Task: estimate the ML-DFT-r2SCAN result for orthorhombic Lu2AlC2 in Pnma.
Answer: hyperbolic bandwidth 0.004 eV

Q: What does ML-DFT-r2SCAN give for orthorhombic Mg3Zn11 in Immm?
A: The hyperbolic bandwidth is 0.000 eV.

Q: What does ML-DFT-r2SCAN give for La5IrMg4 in P4/mmm?
A: The hyperbolic bandwidth is 0.000 eV.

Q: What does ML-DFT-r2SCAN give for monoclinic Pd8GaTe2 in C2/m?
A: The hyperbolic bandwidth is 0.000 eV.

Q: What does ML-DFT-r2SCAN give for rhombohedral Ca2Rh3P in R-3m?
A: The hyperbolic bandwidth is 0.000 eV.

Q: What does ML-DFT-r2SCAN give for orthorhombic Ca2Pd5Au5 in Pmmm?
A: The hyperbolic bandwidth is 0.000 eV.

Task: estimate the ML-DFT-r2SCAN result for monoclinic Sr3Sn9Ge4Pd8Rh in C2/m.
Answer: hyperbolic bandwidth 0.000 eV

Task: estimate the ML-DFT-r2SCAN result for SrRhOsB2 in I-4m2.
Answer: hyperbolic bandwidth 0.117 eV